Predictions of a model fitted to DFT for possibly hypothetical materials (not simulated directly):

Within ML-DFT-r2SCAN, KSmPtO3 (C2/m) (at 300 K) is found to have a thermal-conductivity-weighted median phonon group velocity of 2.51 km s⁻¹.
Within ML-r2SCAN+rVV10, BiMgO2F (Imma) is found to have a net magnetic moment μ of 0.000 μB per atom.
Bi6TeO12 (R-3) (at 300 K) was studied in ML-DFT-r2SCAN, where its phonon thermal conductivity parallel to c equals 3.40 W/mK.
Within ML-DFT-r2SCAN, Nb2VGe2 (P4/mbm) is found to have an absorptive part of the interband relative permittivity at 1 eV of 38.9.